Rough figures, taken from calculations and perturbed at random

Q: What does approximate HSE06 give for the complex formed by tin at the hafnium position and interstitial fluorine in monoclinic hafnium(IV) oxide (remark: Sn_Hf–F_i can rearrange into a lower defect; the host may rearrange around F_i(0); F_i can rearrange into a lower defect)?
A: The binding energy (positive if they attract) (between neutral defects) is 0.35 eV.